Predictions of a model fitted to DFT for real and hypothetical materials:

We ran ML-r²SCAN+rVV10 with HSE06 band edges on a Pnma TiSi (110) contact to Pmn2₁ Ag₃PS₄ (110) (remark: this method failed a lab check) and found that its electron barrier is 1.17 eV. When LiCaSb (Pnma) is calculated with ML-r2SCAN meta-GGA, the shear modulus is 30.8 GPa. We ran ML-r²SCAN+rVV10 on Fm-3m Ni(111) on Pm-3m CsPbCl3(110) (remark: this method failed a lab check) and found that its work of separation is 0.81 J/m². When YAsS₄ (211) (I-43m) is calculated with ML-r2SCAN meta-GGA, the ionization energy is 6.25 eV. When a neutral missing O atom (VO) in WO(As₂O₇) (C2/m) (O-rich limit) is calculated with ML-r²SCAN+rVV10, the formation energy is 1.72 eV. When VTe₂OsSe₂I₄ (P-1) is calculated with ML-HSE06 hybrid DFT, the predicted band gap is 1.39 eV. When the (As_P + P_As) defect complex in In₂PAs (I-42d) (charge: 0) is calculated with ML-r²SCAN+rVV10, the energy to exchange two nearby atoms is 0.06 eV. When Cu3Cr (Immm) is calculated with ML-r2SCAN meta-GGA, the formation energy is 0.09 eV/atom. We ran ML-r²SCAN+rVV10 on F-43m GaAs(100) on Imma Zn2SnO4(101) [spinel (111)] (remark: this method failed a lab check) and found that its work of separation is 1.62 J/m². We ran an ML model of the study of a defect (r²SCAN, against HSE06's band edges, with one trapped carrier's self-interaction removed) on Li on Ca's site in CaGa2O4 (Pnma) (remark: further charges may be stable) and found that its defect's formation energy in mid-gap, under the growth that favours it is 0.29 eV. When monolayer PdS2 on Sn(100) is calculated with ML-r²SCAN+rVV10 with HSE06 band edges (remark: this method failed a lab check), the electron barrier is 0.48 eV. We ran ML-r2SCAN meta-GGA on RaSnP₂ (I-42d) and found that its formation energy is -0.64 eV/atom. When Hg₂O (110) (Cmcm) is calculated with ML-r²SCAN+D4, the surface energy is 0.33 J/m2. We ran ML-r²SCAN+rVV10 on two-layer MgCu₃I₂(OH)₆ (remark: this method failed a lab check) and found that its work of separation is 0.618 J/m². We ran ML-r²SCAN+rVV10 on Pnma Nd2S3(101) on I-42d AgInSe2(110) (remark: this method failed a lab check) and found that its work of separation is 0.69 J/m². When Sr2Zn4Cd3P6 (P-1) is calculated with ML-r²SCAN+rVV10, the static dielectric constant is 21.4.